Machine-learning estimates, not calculations

Task: estimate the estimated r2SCAN+rVV10 result for P63/mmc Cr2AlC(0001) on P-421m BaSe3(100) (remark: this method failed a lab check: work of separation).
Answer: work of separation 3.35 J m-2

Q: What does estimated r2SCAN+rVV10 give for Na(110)/Ti₂N(111) (remark: this method has passed no lab check, and failed one on pairs that react)?
A: The work of separation is 0.98 J m-2.